Values estimated by a neural network for possibly hypothetical materials.

Cs2KSb2Cl9 [P-3m1] by ML-r2SCAN shifted to the HSE06 gap with spin–orbit coupling -> optical absorption coefficient for vertical transitions at a wavelength of 589 nm 0.0 per μm
Si(HPO4)2 [P1, triclinic] by ML-r2SCAN+rVV10 shifted to the HSE06 gap -> optical absorption coefficient for vertical transitions at a wavelength of 589 nm 0.0 per μm
Y4Cu2As2AuO14 [Amm2, orthorhombic] by ML-r2SCAN+U shifted to the HSE06 gap -> optical absorption coefficient for vertical transitions at a wavelength of 589 nm 0.0 per μm
Cd5Ag6Ge5H4Se20 [P-1, triclinic] by ML-r2SCAN shifted to the HSE06 gap -> optical absorption coefficient for vertical transitions at a wavelength of 589 nm 3.9 per μm
CsNi2Se3 [P-3m1, trigonal] by ML-r2SCAN+rVV10 shifted to the HSE06 gap -> optical absorption coefficient for vertical transitions at a wavelength of 589 nm 34.1 per μm
GdCuW2O8 [P-1] by ML-r2SCAN shifted to the HSE06 gap -> optical absorption coefficient for vertical transitions at a wavelength of 589 nm 0.0 per μm
H2ZrSiO5 [P4/nmm, tetragonal] by ML-r2SCAN shifted to the HSE06 gap -> optical absorption coefficient for vertical transitions at a wavelength of 589 nm 0.0 per μm
CsScBeS3 [Cmcm, orthorhombic] by ML-r2SCAN+rVV10 shifted to the HSE06 gap -> optical absorption coefficient for vertical transitions at a wavelength of 589 nm 0.0 per μm